Estimated by a model fitted to DFT

{"compound": "monoclinic ZrO2", "system": "Nb_Zr-P_Zr pair", "method": "surrogate HSE06", "binding energy (attraction positive) for Nb_Zr(0) + P_Zr(-1) → Nb_Zr–P_Zr(-1) [eV]": 0.19}
{"compound": "alpha-Ge", "system": "Pt substituting for Ge and a single Be atom replacing Ge on neighbouring sites", "method": "surrogate HSE06", "binding energy evaluated at mid-gap [eV]": 0.42}
{"compound": "zinc-blende GaAs", "space_group": "F-43m", "system": "complex of Na on the Ga site and Zn on the Ga site", "method": "estimated HSE06", "remark": "shallow levels aren't counted", "transition level above valence band (0/-1) [eV]": 0.13}
{"compound": "anatase TiO2", "system": "Ta on Ti's site next to Zr on Ti's site", "method": "surrogate HSE06", "fixed-charge binding energy for Ta_Ti(+1) + Zr_Ti(0) → Ta_Ti–Zr_Ti(+1) [eV]": -0.05}
{"compound": "Al2O3", "system": "interstitial Cd in the +2 charge state, θ-phase", "method": "ML-estimated r2SCAN", "migration enthalpy [eV]": 0.81}
{"compound": "bulk 2H-WS2", "system": "substitutional I on the S site paired with F occupying one S site at nearest-neighbour distance", "method": "ML-HSE06", "binding energy of the neutral pair [eV]": 1.05}
{"compound": "monoclinic HfO2", "system": "nearest-neighbour pair of the Cr interstitial and a single Si atom replacing Hf", "method": "ML-HSE06", "binding energy associated with Si_Hf(0) + Cr_i(+1) → Si_Hf–Cr_i(+1) [eV]": 1.34}
{"compound": "diamond", "system": "nearest-neighbour configuration of the C_i defect and one O atom in place of a host C atom", "method": "ML-estimated HSE06", "remark": "shallow levels aren't counted", "ε(+2/+1) measured down from the conduction band edge [eV]": 4.99}
{"compound": "BN", "space_group": "F-43m", "system": "mobile interstitial Ru in charge state +2, zinc-blende", "method": "ML-estimated r2SCAN", "migration energy [eV]": 2.83}
{"compound": "alpha-quartz SiO2", "space_group": "P3221", "system": "single Mg atom replacing Si as a nearest neighbour of one Cr atom in an interstitial position", "method": "estimated HSE06", "remark": "shallow levels aren't counted", "charge transition level (+1/0) below the conduction band minimum [eV]": 4.93}
{"compound": "Hf0.5Zr0.5O2 in hafnia's polar orthorhombic form, with Hf and Zr in alternate (001) planes", "system": "complex of a single Zr vacancy and the Cd-on-Hf substitution at nearest-neighbour separation", "method": "ML-estimated HSE06", "remark": "shallow levels aren't counted", "ε(-1/-2) above the valence band maximum [eV]": 1.44}
{"compound": "zinc-blende InP", "system": "As on In's site next to O on P's site", "method": "ML-estimated HSE06", "Fermi-level-dependent binding energy at the conduction band's bottom [eV]": 1.22}